Estimated by a model fitted to DFT

Task: estimate the ML-r2SCAN+rVV10 result for I4/mmm La2BiO2(101) on F-43m GaP(100) (remark: this method failed a lab check: work of separation).
Answer: work of separation per unit area 1.1 J m-2